# A fitted model's guesses for known or invented materials (not first-principles results)

| Formula | Space group | Theory | Result |
|---|---|---|---|
| SrAgIn$_{11}$ | C2/m | ML-DFT (r2SCAN) | plasma frequency 5.57 eV |
| CoRh$_2$Ir | Cm | ML-DFT (r2SCAN) | plasma frequency 4.92 eV |
| Hf$_4$TiN$_6$ | Cmcm | ML-DFT (r2SCAN) | plasma frequency 3.04 eV |
| Mg$_{14}$HfCu | Amm2 | ML-DFT (r2SCAN) | plasma frequency 4.12 eV |
| CaSnSbIr | C2/m | ML-r2SCAN+rVV10 | plasma frequency 3.65 eV |
| Pd$_2$GaO$_3$ | P-3m1 | ML-r2SCAN+rVV10 | plasma frequency 2.78 eV |
| La$_2$ScSn$_3$ | P4/mmm | ML-DFT (r2SCAN) | plasma frequency 3.46 eV |
| LaSb$_5$Zn$_7$ | Imm2 | ML-DFT (r2SCAN) | plasma frequency 1.39 eV |
| ScAu2In2 | I4/mmm | ML-DFT (r2SCAN) | plasma frequency 5.16 eV |
| BaPt$_6$B$_3$ | P1 | ML-DFT (r2SCAN) | plasma frequency 2.99 eV |
| Tm5Ni4Ge10 | P4/mbm | ML-DFT (r2SCAN) | plasma frequency 3.12 eV |
| ZnBe$_3$Si$_2$ | Immm | ML-DFT (r2SCAN) | plasma frequency 4.22 eV |
| YRuB | Pnma | ML-DFT (r2SCAN) | plasma frequency 2.93 eV |
| Ag$_2$Au$_5$Fe$_2$ | C2/m | ML-DFT (r2SCAN) | plasma frequency 4.96 eV |
| La4NiAl | P21/m | ML-DFT (r2SCAN) | plasma frequency 2.25 eV |
| Mg$_3$Ti$_6$ZnO$_{13}$ | C2/m | ML-r2SCAN+U | plasma frequency 1.24 eV |
| AgInGa$_5$ | P4/mmm | ML-DFT (r2SCAN) | plasma frequency 8.50 eV |
| VW$_2$Mo$_2$ | R-3m | ML-DFT (r2SCAN) | plasma frequency 6.62 eV |
| RhTeS | C2/m | ML-r2SCAN+rVV10 | plasma frequency 2.09 eV |
| TbErFe$_4$Sb$_6$ | Cmme | ML-r2SCAN, from the Fermi surface | average plasma frequency 2.39 eV |
| LaZrN$_2$ | Fd-3m | ML-DFT (r2SCAN) | plasma frequency 5.24 eV |
| Ca3Pd4Zn | R-3m | ML-DFT (r2SCAN) | plasma frequency 4.59 eV |
| La$_5$CoCuSb | I4/mcm | ML-DFT (r2SCAN) | plasma frequency 2.43 eV |
| Zr$_3$Mn$_8$Ga$_6$Au$_{10}$ | R3m | ML-DFT (r2SCAN) | plasma frequency 2.89 eV |